Machine-learning estimates, not calculations

According to estimated hybrid DFT (HSE06), the silver–tungsten complex (Ag_Hf–W_Hf) in HfO₂ (hafnium oxide) (Pca2₁) (remark: shallow levels aren't counted) has a (+2/+3) defect level above the top of the valence band of 0.25 eV.